- Mg2 P1 Sb1 Zn1 [P3m1], temperature: 300: ML-r2SCAN isotope-pure κ_ph at T = 300 K, averaged over directions (BTE, r2SCAN) 1.4 W/(m K)
- Hf1 Se1 Te1 [P3m1]: ML-HSE06 clamped-ion dielectric permittivity ε(∞) 11
- ordered AlSb₀.₇₅As₀.₂₅ [P4̄3m], gallium atom occupying an antimony lattice site (Ga_Sb): ML-HSE06 (remark: further charges may be stable) acceptor ionization energy (0/1-) 0.3 eV
- Li(110)/LiTaO₃(101̄0): ML-r2SCAN+rVV10 (remark: this method failed a lab check) interface separation energy 1.4 J/m^2
- C1 Mn3 Si1 (151) [Cmcm]: ML-r2SCAN surface energy γ 1.8 J/m^2
- amorphous La₂O₃/SiO₂-doped SrO (13 mol% La₂O₃ and 3.4 mol% SiO₂): ML-r2SCAN (remark: a learned potential made the glass) energy of formation (E_form) -2.9 eV atom⁻¹
- ordered TiPtFeIn₀.₅Al₀.₅ (113) [P4̄m2]: ML-r2SCAN work function φ 4.3 eV
- crystalline Mg3MoN4 on amorphous HfO2 with 4.5 O/nm² between them: ML-r2SCAN (remark: a learned potential made the glass) work of separation W_sep without relaxation 3.9 J/m^2
- Al2 Cd1 S4 [Pmm2], temperature: 300: ML-r2SCAN+rVV10 isotope-pure κ_ph at T = 300 K, averaged over directions (BTE, r2SCAN) 9 W/(m K)
- single-layer PtS₂/Nb₂CS₂ interface: ML-r2SCAN+rVV10 with HSE06 band edges (remark: this method failed a lab check) n-type Schottky barrier height 1.4 eV
- S6 Sb1 Y5 (22̄1) [P1̄]: ML-r2SCAN ionization energy 4.5 eV
- C3H4As4 [P21/c]: ML-r2SCAN+rVV10 heat of formation 0.0 eV atom⁻¹
- Ag6 Cu1 Li2 (211) [P4₂/mnm]: ML-r2SCAN surface energy γ 0.9 J/m^2
- single-layer ZrS₃/VS₂ interface: ML-r2SCAN+rVV10 with HSE06 band edges (remark: this method failed a lab check) n-type Schottky barrier height 0.9 eV
- TaAg5 [P6322], (10-10) surface: ML-r2SCAN+rVV10 work function φ 4.5 eV
- ZnCdH₆C₈N₅ [R3̄c]: ML-r2SCAN+rVV10 B_0 23 GPa
- AuCu3 on AlN(000-1): ML-r2SCAN with HSE06 band edges (remark: this method failed a lab check) n-type Schottky barrier height 3.9 eV
- Ag3S2 [P-421m], (001) surface: ML-RPBE RPBE E_ad(OOH) 4.5 eV
- amorphous Nb82W12Ni6 oxide: ML-r2SCAN+rVV10 (remark: a learned potential made the glass) volumetric mass density 4.3 g/cm³
- Mn1 O4 Rb1 (100) [Pnma], from the bulk band edges: ML-r2SCAN ionization energy 7.2 eV
- Hf2 Si4 Zr3 (201) [Pnma]: ML-r2SCAN work function φ 3.9 eV
- a-Bi₄₁Ge₉Se₅₀: ML-r2SCAN with HSE06's shift (remark: a learned potential made the glass; this method failed a lab check) predicted optical band gap (Tauc) 1.1 eV
- N2 Ni2 O7 (010) [C2/m], from the bulk band edges: ML-HSE06 ionization energy 8.2 eV
- Te4 Ti3 (112) [Immm]: ML-RPBE RPBE E_ad(CO) -1.0 eV